Output of a DFT surrogate for real and hypothetical materials (not simulated directly)

ML-r²SCAN predicts that HfNbInNi4 (space group P-3m1) has a B0 of 171 GPa.
ML-r²SCAN predicts that CsZr3Te2 (space group Cmcm, No. 63) has a B0 of 35.6 GPa.
ML-r²SCAN predicts that RbCa2ReN4 (space group Pmn21, No. 31) has a B0 of 60 GPa.
ML-r2SCAN+rVV10 gives BaSeO4 (space group Cmcm, No. 63) a B0 of 47.1 GPa.